Approximate values: calculated results with some random noise added.

As for PbTc on amorphous ZrO2 (remark: a learned potential made the glass), the ideal work of separation with unrelaxed surfaces with approximate r2SCAN comes out at 0.19 J m⁻².
For reference, the approximate r2SCAN+rVV10 work of separation without relaxation for NbS₂/1L WSSe (S side down) is 0.22 J m⁻².
Entry for In on amorphous HfO2 (remark: a learned potential made the glass): approximate r2SCAN ideal work of separation with unrelaxed surfaces = about 0.4 J m⁻².
The approximate r2SCAN value of the ideal work of separation with unrelaxed surfaces for Ta3Hf on amorphous ZrO2 (remark: a learned potential made the glass) is 3.69 J m⁻².
